At the ML model of a dielectric-dependent hybrid with spin–orbit coupling level, Ba₀.₅Pb₀.₅SnO₃/SrSnO₃, pseudomorphic on SrTiO₃(001) (remark: this method failed a lab check) shows an electron barrier from the first layer into the second of 0.60 eV.
At the ML model of a dielectric-dependent hybrid with spin–orbit coupling level, β-Al₀.₇₅Ga₁.₂₅O₃/β-Al₀.₅In₀.₂₅Ga₁.₂₅O₃, pseudomorphic on β-In₀.₂₅Ga₁.₇₅O₃(−201) (remark: this method failed a lab check) shows an electron barrier from the first layer into the second of -0.25 eV.
At the ML model of a dielectric-dependent hybrid with spin–orbit coupling level, Ba₀.₅Ca₀.₅HfO₃/LaScO₃, pseudomorphic on Sr₀.₅Pb₀.₅ZrO₃(001) (remark: this method failed a lab check) shows an electron barrier from the first layer into the second of 0.60 eV.
According to an ML model of a dielectric-dependent hybrid with spin–orbit coupling, Sr₀.₅Pb₀.₅Sn₀.₇₅Ti₀.₂₅O₃/CaZrO₃, pseudomorphic on NdScO₃(001) (remark: this method failed a lab check) has an electron barrier from the first layer into the second of 1.17 eV.
At the ML model of a dielectric-dependent hybrid with spin–orbit coupling level, YGa₀.₂₅Sc₀.₇₅O₃/KTa₀.₅Nb₀.₅O₃, pseudomorphic on KTaO₃(001) (remark: this method failed a lab check) shows an electron barrier from the first layer into the second of -3.20 eV.
At the ML model of a dielectric-dependent hybrid with spin–orbit coupling level, β-Lu1.5In0.25Ga0.25O3/β-Al1.5Ga0.5O3 on β-Ga2O3(010) (remark: this method failed a lab check) shows an electron barrier from the first layer into the second of 0.72 eV.
According to an ML model of a dielectric-dependent hybrid with spin–orbit coupling, β-Al₁.₂₅Ga₀.₇₅O₃/β-Al₀.₅In₀.₂₅Ga₁.₂₅O₃, pseudomorphic on β-In₀.₂₅Ga₁.₇₅O₃(010) (remark: this method failed a lab check) has an electron barrier from the first layer into the second of -0.98 eV.
At the ML model of a dielectric-dependent hybrid with spin–orbit coupling level, SrSnO3/AgTaO3 on BaHf0.25Sn0.75O3(001) (remark: this method failed a lab check) shows an electron barrier from the first layer into the second of 0.20 eV.
At the ML model of a dielectric-dependent hybrid with spin–orbit coupling level, KNbO₃/AgNbO₃, pseudomorphic on K₀.₅Ag₀.₅NbO₃(001) (remark: this method failed a lab check) shows an electron barrier from the first layer into the second of 0.02 eV.
According to an ML model of a dielectric-dependent hybrid with spin–orbit coupling, KTa₀.₅Nb₀.₅O₃/K₀.₅Na₀.₅SbO₃, pseudomorphic on KTaO₃(001) (remark: this method failed a lab check) has an electron barrier from the first layer into the second of -1.70 eV.
According to an ML model of a dielectric-dependent hybrid with spin–orbit coupling, LaGaO₃/BaTiO₃, pseudomorphic on K₀.₅Ag₀.₅NbO₃(001) (remark: this method failed a lab check) has an electron barrier from the first layer into the second of -2.10 eV.
According to an ML model of a dielectric-dependent hybrid with spin–orbit coupling, β-Al0.75In0.25GaO3/β-Al1.25Ga0.75O3 on β-Al0.75Ga1.25O3(001) (remark: this method failed a lab check) has an electron barrier from the first layer into the second of 0.75 eV.
According to an ML model of a dielectric-dependent hybrid with spin–orbit coupling, Ba₀.₅Pb₀.₅Hf₀.₇₅Ge₀.₂₅O₃/YInO₃, pseudomorphic on GdScO₃(001) (remark: this method failed a lab check) has an electron barrier from the first layer into the second of 0.46 eV.
At the ML model of a dielectric-dependent hybrid with spin–orbit coupling level, PbHf₀.₇₅Sn₀.₂₅O₃/PbHfO₃, pseudomorphic on SrSnO₃(001) (remark: this method failed a lab check) shows an electron barrier from the first layer into the second of 0.16 eV.
At the ML model of a dielectric-dependent hybrid with spin–orbit coupling level, KTa₀.₅Sb₀.₅O₃/PbSn₀.₅Ti₀.₅O₃, pseudomorphic on LaAl₀.₅In₀.₅O₃(001) (remark: this method failed a lab check) shows an electron barrier from the first layer into the second of -0.57 eV.
At the ML model of a dielectric-dependent hybrid with spin–orbit coupling level, Sr0.5Pb0.5HfO3/Sr0.5Pb0.5Hf0.75Sn0.25O3 on SrZrO3(001) (remark: this method failed a lab check) shows an electron barrier from the first layer into the second of -0.05 eV.
At the ML model of a dielectric-dependent hybrid with spin–orbit coupling level, β-AlIn0.25Ga0.75O3/β-Al1.25In0.25Ga0.5O3 on β-Al1.25In0.25Ga0.5O3(−201) (remark: this method failed a lab check) shows an electron barrier from the first layer into the second of 0.14 eV.
At the ML model of a dielectric-dependent hybrid with spin–orbit coupling level, β-In₀.₂₅Ga₁.₇₅O₃/β-Al₁.₂₅In₀.₂₅Ga₀.₅O₃, pseudomorphic on β-AlIn₀.₂₅Ga₀.₇₅O₃(−201) (remark: this method failed a lab check) shows an electron barrier from the first layer into the second of 0.81 eV.
At the ML model of a dielectric-dependent hybrid with spin–orbit coupling level, BiYO₃/AgTaO₃, pseudomorphic on BaZr₀.₅Ti₀.₅O₃(001) (remark: this method failed a lab check) shows an electron barrier from the first layer into the second of -0.79 eV.
According to an ML model of a dielectric-dependent hybrid with spin–orbit coupling, YScO3/CaSnO3 on KNbO3(001) (remark: this method failed a lab check) has an electron barrier from the first layer into the second of -2.60 eV.
At the ML model of a dielectric-dependent hybrid with spin–orbit coupling level, β-Al₁.₅Ga₀.₅O₃/β-Al₀.₇₅Ga₁.₂₅O₃, pseudomorphic on β-Ga₂O₃(−201) (remark: this method failed a lab check) shows an electron barrier from the first layer into the second of -0.63 eV.
At the ML model of a dielectric-dependent hybrid with spin–orbit coupling level, β-Al₀.₅In₀.₂₅Ga₁.₂₅O₃/β-Al₁.₅In₀.₅O₃, pseudomorphic on β-Ga₂O₃(−201) (remark: this method failed a lab check) shows an electron barrier from the first layer into the second of 0.73 eV.
According to an ML model of a dielectric-dependent hybrid with spin–orbit coupling, BiGa₀.₇₅Sc₀.₂₅O₃/KTaO₃, pseudomorphic on PrScO₃(001) (remark: this method failed a lab check) has an electron barrier from the first layer into the second of -0.28 eV.
According to an ML model of a dielectric-dependent hybrid with spin–orbit coupling, Ba₀.₅Ca₀.₅HfO₃/LaSc₀.₇₅Lu₀.₂₅O₃, pseudomorphic on LaScO₃(001) (remark: this method failed a lab check) has an electron barrier from the first layer into the second of 0.86 eV.
According to an ML model of a dielectric-dependent hybrid with spin–orbit coupling, PbZr0.5Hf0.5O3/NaSbO3 on SrZrO3(001) (remark: this method failed a lab check) has an electron barrier from the first layer into the second of -2.15 eV.
According to an ML model of a dielectric-dependent hybrid with spin–orbit coupling, BaHf0.75Ge0.25O3/Sr0.5Pb0.5HfO3 on AgTaO3(001) (remark: this method failed a lab check) has an electron barrier from the first layer into the second of -0.79 eV.
At the ML model of a dielectric-dependent hybrid with spin–orbit coupling level, SrSn0.75Ge0.25O3/KNbO3 on SrTiO3(001) (remark: this method failed a lab check) shows an electron barrier from the first layer into the second of -0.88 eV.
According to an ML model of a dielectric-dependent hybrid with spin–orbit coupling, PbZr0.25Ti0.75O3/KNbO3 on KTaO3(001) (remark: this method failed a lab check) has an electron barrier from the first layer into the second of -0.41 eV.
At the ML model of a dielectric-dependent hybrid with spin–orbit coupling level, SrHfO₃/LaScO₃, pseudomorphic on SrZrO₃(001) (remark: this method failed a lab check) shows an electron barrier from the first layer into the second of 0.21 eV.
According to an ML model of a dielectric-dependent hybrid with spin–orbit coupling, Sr₀.₅Ca₀.₅HfO₃/KTa₀.₇₅Nb₀.₂₅O₃, pseudomorphic on KNbO₃(001) (remark: this method failed a lab check) has an electron barrier from the first layer into the second of -2.72 eV.
According to an ML model of a dielectric-dependent hybrid with spin–orbit coupling, Ca₀.₅Pb₀.₅GeO₃/LaAlO₃, pseudomorphic on SrTiO₃(001) (remark: this method failed a lab check) has an electron barrier from the first layer into the second of 3.00 eV.
At the ML model of a dielectric-dependent hybrid with spin–orbit coupling level, SrSnO₃/LaAl₀.₇₅In₀.₂₅O₃, pseudomorphic on KTa₀.₅Sb₀.₅O₃(001) (remark: this method failed a lab check) shows an electron barrier from the first layer into the second of 2.31 eV.